Estimated by a model fitted to DFT

gallium arsenide, F_i-Si_Ga associate / ML-predicted hybrid DFT (HSE06) / association energy (energy cost of separating the pair) for Si_Ga[+] + F_i[-] → (Si_Ga–F_i)[0] 0.49 eV